# ML estimates for known or invented materials (not simulated directly)

- ZnBe2S3 (Cc), Zn on Be's site, in the growth that favours it most: ML-r²SCAN with HSE06 band edges (remark: further charges may be stable) formation energy with Fermi level in mid gap 0.12 eV
- SrCa(CO3)2 (Pmc2_1), N at the O position, in the growth that favours it most: ML-r²SCAN with HSE06 band edges (remark: further charges may be stable) formation energy with Fermi level in mid gap 2.00 eV
- KPrTe2 (Fd-3m), Te vacancy, in the growth that favours it most: ML-r²SCAN+rVV10 with HSE06 band edges (remark: further charges may be stable) formation energy with Fermi level in mid gap 0.31 eV
- RbCdAs (Pnma), native Cd interstitial, in the growth that favours it most: ML-r²SCAN+rVV10 with HSE06 band edges (remark: further charges may be stable) formation energy with Fermi level in mid gap 1.80 eV
- ZnGa2O4 (Fd-3m), Li at the Zn position, in the growth that favours it most: ML-r²SCAN with HSE06 band edges (remark: further charges may be stable) formation energy with Fermi level in mid gap 0.85 eV
- Zn2SnGeP4 (I-4), Sn vacancy, in the growth that favours it most: ML-r²SCAN with HSE06 band edges (remark: further charges may be stable) formation energy with Fermi level in mid gap 2.16 eV
- HgPbP14 (Pnma), Se at the P position, in the growth that favours it most: ML-r²SCAN with HSE06 band edges (remark: further charges may be stable) formation energy with Fermi level in mid gap 0.76 eV
- Cu2GaAlTe4 (Pmn2_1), interstitial H: an ML model of the study of a defect (r²SCAN+rVV10, against HSE06's band edges) (remark: further charges may be stable) defect's formation energy in mid-gap, under the growth that favours it 1.59 eV